# Surrogate-model predictions for materials that may not exist

Formula, Space group, Method, Room-temperature resistivity [μΩ·cm]
WO, Pm-3m, ML-DFT-r2SCAN, 17.3